cubic GaIn3Sb4 in P-43m, #215 by ML-r²SCAN → bandgap (r2SCAN, SOC not included) 0.12 eV